Task: estimate the ML-HSE06+SOC result for In0.0625Al0.9375As/In0.0625Ga0.9375As on GaAs(110) (remark: this method failed a lab check).
Answer: barrier height for holes going from In0.0625Al0.9375As to In0.0625Ga0.9375As -0.53 eV

Q: What does ML-HSE06+SOC give for a GaAs/Zn0.3125Cd0.6875S heterostructure grown on Ge(001) (remark: this method failed a lab check)?
A: The barrier height for holes going from GaAs to Zn0.3125Cd0.6875S is 1.45 eV.

Q: What does ML-HSE06+SOC give for a GaAs0.3125Sb0.6875/Zn0.5625Cd0.4375Se heterostructure grown on GaSb(001) (remark: this method failed a lab check)?
A: The barrier height for holes going from GaAs0.3125Sb0.6875 to Zn0.5625Cd0.4375Se is 1.21 eV.

Q: What does ML-HSE06+SOC give for AlSb/In0.8125Al0.1875As on CdTe(110) (remark: this method failed a lab check)?
A: The barrier height for holes going from AlSb to In0.8125Al0.1875As is 0.09 eV.

Task: estimate the ML-HSE06+SOC result for a Ge/AlP heterostructure grown on Al0.9375Ga0.0625P(001) (remark: this method failed a lab check).
Answer: barrier height for holes going from Ge to AlP 1.92 eV

Q: What does ML-HSE06+SOC give for an InP0.6875Sb0.3125/In0.4375Al0.25Ga0.3125As0.4375Sb0.5625 heterostructure grown on GaSb(001) (remark: this method failed a lab check)?
A: The barrier height for holes going from InP0.6875Sb0.3125 to In0.4375Al0.25Ga0.3125As0.4375Sb0.5625 is -0.15 eV.

Q: What does ML-HSE06+SOC give for an In0.875Al0.125P/In0.25Ga0.75As heterostructure grown on InP(001) (remark: this method failed a lab check)?
A: The barrier height for holes going from In0.875Al0.125P to In0.25Ga0.75As is -0.56 eV.

Q: What does ML-HSE06+SOC give for an In0.6875Al0.3125As0.1875P0.8125/In0.9375Al0.0625P heterostructure grown on InP(110) (remark: this method failed a lab check)?
A: The barrier height for holes going from In0.6875Al0.3125As0.1875P0.8125 to In0.9375Al0.0625P is 0.03 eV.

Q: What does ML-HSE06+SOC give for a Zn0.375Mg0.625S/Hg0.125Mg0.875S heterostructure grown on ZnS0.5Se0.5(001) (remark: this method failed a lab check)?
A: The barrier height for holes going from Zn0.375Mg0.625S to Hg0.125Mg0.875S is -0.06 eV.

Q: What does ML-HSE06+SOC give for a Si0.09375Ge0.90625/Si0.65625Ge0.34375 heterostructure grown on GaAs(001) (remark: this method failed a lab check)?
A: The barrier height for holes going from Si0.09375Ge0.90625 to Si0.65625Ge0.34375 is 0.35 eV.

Q: What does ML-HSE06+SOC give for an In0.1875Al0.0625Ga0.75As/In0.3125Ga0.6875As heterostructure grown on GaAs(001) (remark: this method failed a lab check)?
A: The barrier height for holes going from In0.1875Al0.0625Ga0.75As to In0.3125Ga0.6875As is -0.09 eV.

Task: estimate the ML-HSE06+SOC result for a Hg0.0625Zn0.9375Se0.75Te0.25/Al0.6875Ga0.3125As heterostructure grown on GaAs(110) (remark: this method failed a lab check).
Answer: barrier height for holes going from Hg0.0625Zn0.9375Se0.75Te0.25 to Al0.6875Ga0.3125As -0.08 eV

Task: estimate the ML-HSE06+SOC result for a GaAs/Si0.03125Ge0.96875 heterostructure grown on GaAs0.4375Sb0.5625(110) (remark: this method failed a lab check).
Answer: barrier height for holes going from GaAs to Si0.03125Ge0.96875 -0.49 eV

Task: estimate the ML-HSE06+SOC result for Zn0.375Cd0.625S0.0625Se0.9375/AlAs0.5Sb0.5 on InAs(001) (remark: this method failed a lab check).
Answer: barrier height for holes going from Zn0.375Cd0.625S0.0625Se0.9375 to AlAs0.5Sb0.5 -0.88 eV

Q: What does ML-HSE06+SOC give for AlP0.5Sb0.5/AlP0.9375Sb0.0625 on Zn0.625Cd0.375Se(001) (remark: this method failed a lab check)?
A: The barrier height for holes going from AlP0.5Sb0.5 to AlP0.9375Sb0.0625 is 0.41 eV.

Q: What does ML-HSE06+SOC give for an In0.0625Al0.9375As/Zn0.5Cd0.5S heterostructure grown on GaAs(110) (remark: this method failed a lab check)?
A: The barrier height for holes going from In0.0625Al0.9375As to Zn0.5Cd0.5S is 1.20 eV.

Q: What does ML-HSE06+SOC give for a ZnTe/In0.5Al0.3125Ga0.1875As heterostructure grown on MgS0.25Te0.75(001) (remark: this method failed a lab check)?
A: The barrier height for holes going from ZnTe to In0.5Al0.3125Ga0.1875As is -0.10 eV.

Task: estimate the ML-HSE06+SOC result for Si0.71875Ge0.28125/Si0.625Ge0.375 on Si(001) (remark: this method failed a lab check).
Answer: barrier height for holes going from Si0.71875Ge0.28125 to Si0.625Ge0.375 -0.10 eV

Q: What does ML-HSE06+SOC give for In0.0625Al0.5625Ga0.375As/GaAs0.6875P0.3125 on GaAs(110) (remark: this method failed a lab check)?
A: The barrier height for holes going from In0.0625Al0.5625Ga0.375As to GaAs0.6875P0.3125 is -0.18 eV.

Q: What does ML-HSE06+SOC give for a Si0.125Ge0.875/Ge heterostructure grown on GaAs(110) (remark: this method failed a lab check)?
A: The barrier height for holes going from Si0.125Ge0.875 to Ge is -0.09 eV.

Task: estimate the ML-HSE06+SOC result for an In0.25Al0.75N/In0.25Ga0.75N heterostructure grown on AlN(0001) (remark: this method failed a lab check).
Answer: barrier height for holes going from In0.25Al0.75N to In0.25Ga0.75N -0.49 eV

Task: estimate the ML-HSE06+SOC result for a Cd0.9375Mg0.0625S0.125Te0.875/Zn0.0625Cd0.5625Mg0.375Te heterostructure grown on CdTe(001) (remark: this method failed a lab check).
Answer: barrier height for holes going from Cd0.9375Mg0.0625S0.125Te0.875 to Zn0.0625Cd0.5625Mg0.375Te 0.16 eV

Task: estimate the ML-HSE06+SOC result for a Ge/Zn0.3125Mg0.6875S0.875Te0.125 heterostructure grown on Ge(110) (remark: this method failed a lab check).
Answer: barrier height for holes going from Ge to Zn0.3125Mg0.6875S0.875Te0.125 2.12 eV

Task: estimate the ML-HSE06+SOC result for an In0.25Ga0.75As0.75P0.25/InSb heterostructure grown on InP(001) (remark: this method failed a lab check).
Answer: barrier height for holes going from In0.25Ga0.75As0.75P0.25 to InSb -1.05 eV

Task: estimate the ML-HSE06+SOC result for an AlAs/In0.25Al0.0625Ga0.6875As heterostructure grown on AlAs0.75Sb0.25(001) (remark: this method failed a lab check).
Answer: barrier height for holes going from AlAs to In0.25Al0.0625Ga0.6875As -0.48 eV

Task: estimate the ML-HSE06+SOC result for a Hg0.0625Mg0.9375S0.6875Se0.3125/MgS0.8125Se0.1875 heterostructure grown on GaAs(001) (remark: this method failed a lab check).
Answer: barrier height for holes going from Hg0.0625Mg0.9375S0.6875Se0.3125 to MgS0.8125Se0.1875 0.30 eV

Q: What does ML-HSE06+SOC give for Zn0.3125Cd0.6875Se/InAs0.8125Sb0.1875 on GaSb(001) (remark: this method failed a lab check)?
A: The barrier height for holes going from Zn0.3125Cd0.6875Se to InAs0.8125Sb0.1875 is -0.93 eV.

Q: What does ML-HSE06+SOC give for a CdS0.8125Se0.1875/Hg0.0625Cd0.9375Se heterostructure grown on In0.5625Al0.4375As(110) (remark: this method failed a lab check)?
A: The barrier height for holes going from CdS0.8125Se0.1875 to Hg0.0625Cd0.9375Se is -0.59 eV.

Q: What does ML-HSE06+SOC give for an In0.5625Ga0.4375Sb/In0.5Ga0.5Sb heterostructure grown on In0.75Al0.25P(001) (remark: this method failed a lab check)?
A: The barrier height for holes going from In0.5625Ga0.4375Sb to In0.5Ga0.5Sb is 0.03 eV.

Task: estimate the ML-HSE06+SOC result for an InAs0.8125Sb0.1875/GaP0.1875Sb0.8125 heterostructure grown on In0.6875Al0.3125As(110) (remark: this method failed a lab check).
Answer: barrier height for holes going from InAs0.8125Sb0.1875 to GaP0.1875Sb0.8125 -0.15 eV

Q: What does ML-HSE06+SOC give for a GaAs0.375Sb0.625/CdSe heterostructure grown on GaAs(001) (remark: this method failed a lab check)?
A: The barrier height for holes going from GaAs0.375Sb0.625 to CdSe is 1.34 eV.

Q: What does ML-HSE06+SOC give for an In0.5Al0.5As/InAs0.5P0.5 heterostructure grown on GaSb(001) (remark: this method failed a lab check)?
A: The barrier height for holes going from In0.5Al0.5As to InAs0.5P0.5 is 0.01 eV.